Estimates, from a fitted model

ML-estimated band gap [electronvolts]:
Eu7Zn6PSe18: 1.6
As2Cd3S8: 2.4
CoSeN4O6: 3.3
AgNa2S4Sb: 2.1
Zn0.16Mg1.84Si: 0.9
Cs2AgBiH5.3I0.7: 2.1
La3GaCu0.8Ag0.2Se7: 1.9
triclinic AuCl4KO12 (P1, #1): 3.2
monoclinic K2FeSi2.4Ge0.6S8 (P2_1, #4): 2.3
Nd6MnGe2O14: 3.5
Cs0.8K0.2TbS2: 3.6
HoErSeI4: 2.6
In21.53Hg4.47S38: 1.9
InSb0.6P0.4: 0.39
B14MgNi: 1.6
CdC6H10Br2N8Cl2: 4.3
InTe2Y: 0.56
BrGdO4W: 3.6
VK(ClO4)2: 3.2
Sn0.84Ge0.16Se: 0.9
Rb4Si3B6Se17: 2.8
Ag3OBr0.23I0.77: 1.2
Cs3Bi1.43Sb0.57Cl9: 2.9
CsNb3Ge2O12: 3.7